# Properties predicted by machine learning for known or invented materials (not first-principles results)

Cr2UNa2O10 in C2/m, #12 / ML-r2SCAN / static permittivity 7.6
Cd2Zn2MgCaSb2As2 in P3m1, #156 / ML-r2SCAN / static permittivity 28.1
tellurium trioxide in P4_12_12, #92 / ML-r2SCAN / static permittivity 10.1
PtNa2I2F4 in I4/mmm, #139 / ML-r2SCAN and r2SCAN+rVV10 / static permittivity 8.9